Approximate values: calculated results with some random noise added.

Our approximate r2SCAN estimate of the 3D migration energy Em (upper bound) for migration of the Cl_Se–V_Se pair in bulk 2H-tungsten(IV) selenide (P6_3/mmc, 1+ charge state) is about 4.8 eV.
Going by approximate r2SCAN, the intergranular segregation free energy for the Al host with Mg solute at T = 850 K should be about -0.35 eV.
At the approximate r2SCAN level, the activation energy of the diffusion coefficient for Zn migration by the vacancy mechanism in Ta (Im-3m, bcc, on Ta's site, paired with a vacancy of Ta) is 4.02 eV.
Entry for Ge migration by the vacancy mechanism in Rh (Fm-3m, fcc, on Rh's site, paired with a vacancy of Rh): approximate r2SCAN vacancy formation energy (VFE) = about 1.91 eV.
Using approximate r2SCAN, we find that the intergranular segregation free energy for the Ti host with Tc solute at T = 850 K is about -0.74 eV.
With exchange and correlation described by approximate HSE06, the bulk-to-interface segregation energy ΔE_seg (Si0.75Ge0.25 bulk reference) for Sb in place of Ge or Si at the interface of Si on Si0.75Ge0.25(001) (1.66×10¹⁴ per cm²) (remark: the alloy is an ordered stand-in) is -0.02 eV.
[approximate r2SCAN] The 3D migration barrier for oxygen hopping between interstitial positions in zinc-blende gallium monophosphide (F-43m, neutral charge state) is 1.9 eV.
Using approximate HSE06, we find that the binding energy (Fermi level in the middle of the gap, positive = bound) for a phosphorus–hydrogen defect pair (P_Te–H_i) in zinc-blende cadmium(II) telluride is about 1.46 eV.
The approximate r2SCAN+rVV10 with HSE06 band edges result for the conduction band offset Ec(HfO2) − Ec(CaMoO4) of a film of ferroelectric orthorhombic HfO2 (100) on CaMoO4 (001) is 1.6 eV.
Approximate PBE0 binding energy ((Sr_Hf-Sr_Hf)[4-] formed from Sr_Hf[2-] + Sr_Hf[2-], positive = bound) for a strontium–strontium defect pair (Sr_Hf–Sr_Hf) in polar orthorhombic hafnium(IV) oxide (Pca2_1): about -0.45 eV.
The approximate PBE0 value of the charge-state transition level (1-/0) referenced to the VBM for carbon substituting for oxygen (C_O) in α-aluminum(III) oxide is about 4.38 eV.
Property: bulk-to-interface segregation energy ΔE_seg (Si0.75Ge0.25 bulk reference); system: interstitial H at the Si/Si0.75Ge0.25(001) interface (1.66 × 10¹⁴ atoms per square centimeter) (remark: the alloy is an ordered stand-in); approximate r2SCAN value: about -0.04 eV.
Question: For an AlSb0.9375P0.0625/CdSe0.5625S0.4375 heterostructure on a (110) GaSb substrate (remark: this method failed a lab check: barrier for electrons), what is the conduction band offset Ec(CdS0.4375Se0.5625) − Ec(AlP0.0625Sb0.9375) in approximate HSE06+SOC? Answer: about -1.12 eV.
In this work, the p-type Schottky barrier for an YSi/AlN (10-10) Schottky junction (remark: this method failed its lab check) at the approximate r2SCAN with HSE06 band edges level is 3.24 eV.
